Output of a DFT surrogate for known or invented materials (not calculations)

We ran ML-DFT-r2SCAN on BaNb$_6$Y$_4$ in No. 187 and found that its reflectance at a wavelength of 450 nm is 54.8 %. We ran ML-DFT-r2SCAN on Sc$_5$AsSe$_4$ in No. 12 and found that its reflectance at a wavelength of 450 nm is 20.4 %.